{"formula": "Sc3GaO6", "sg": "R-3", "case": "N at the O position, optimal growth conditions for forming the defect", "xc": "ML-r²SCAN with HSE06 band edges", "remark": "further charges may be stable", "formation energy with Fermi level in mid gap [eV]": 2.28}